Estimates for ideal, clean interfaces

ML-predicted r2SCAN+rVV10 run on Fd3̄m LuIr₂(100) on R3̄c LaAlO₃(011̄2) (remark: this method failed a lab check: work of separation) finished: W_sep = 2.63 J/m^2
ML-predicted r2SCAN+rVV10 run on Cmcm ScSi(010) on Fd3̄m ScNi₂(110) finished: W_sep = 3.35 J/m^2
ML-predicted r2SCAN+rVV10 run on R3̄ CaSnO₃(0001) on Ibam SiS₂(100) finished: W_sep = 0.23 J/m^2
ML-predicted r2SCAN+rVV10 run on Fd3̄m Bi₂Ir₂O₇(100) on I4/m Ti₅Te₄(110) finished: W_sep = 1.58 J/m^2
ML-predicted r2SCAN+rVV10 run on AgMg(110)/C-terminated Ti₃AlC(111) (antiperovskite type) (remark: this method has passed no lab check, and failed one on pairs that react) finished: W_sep = 2.77 J/m^2
ML-predicted r2SCAN+rVV10 run on Pnma SnS(100) on R3̄m KBiS₂(112̄0) finished: W_sep = 0.36 J/m^2
ML-predicted r2SCAN+rVV10 run on P4/mmm FePt(100) on I4̄2d ZnSnSb₂(110) (remark: this method failed a lab check: work of separation) finished: W_sep = 2.47 J/m^2
ML-predicted r2SCAN+rVV10 run on I4/mmm Mn₂Au(110) on P3̄m1 Ge₂As₂Te₅(0001) (remark: this method failed a lab check: work of separation) finished: W_sep = 1.12 J/m^2